Zr6CoAl2 (No. 189) by ML-r²SCAN -> rigidity modulus 56 GPa
Ca5AgRh4 (No. 123) by ML-r²SCAN -> rigidity modulus 28 GPa
LaIr2Ni2C (No. 139) by ML-GGA-PBEsol -> rigidity modulus 75 GPa
BaSrOCl2 (No. 12) by ML-r²SCAN -> rigidity modulus 11 GPa
Hf6PtIn (No. 200) by ML-r²SCAN -> rigidity modulus 55 GPa
Mg11NbO8(BO3)4 (No. 26) by ML-r²SCAN+U -> rigidity modulus 77 GPa
Sc2Cd3Sn3 (No. 193) by ML-r²SCAN -> rigidity modulus 21 GPa
Ge2TeCl2 (No. 2) by ML-r²SCAN -> rigidity modulus 6 GPa